| Compound | Space group | System | Method | Remark | Result |
|---|---|---|---|---|---|
| Sm3ScN4 | R-3m | at 300 K | ML-r2SCAN | - | phonon thermal conductivity of the isotopically pure crystal 6.1 W/(m·K) |
| tetragonal rubidium uranate (Rb2UO4) | #139 | O vacancy migration, ion charge: -2, path: the easiest | ML-HSE06 on a learned potential's paths | - | activation barrier for hopping 0.63 eV |
| film of Ti0.6Ta0.4O1.89N0.21 on Si | - | - | ML-r2SCAN with hybrid band edges | a learned potential made the glass; this method failed a lab check | conduction band offset (Ti0.6Ta0.4O1.89N0.21 minus Si) 0.14 eV |
| Tl2Ti2O7 | C2/m | (110) surface | ML-r2SCAN | - | ionization energy 7.36 eV |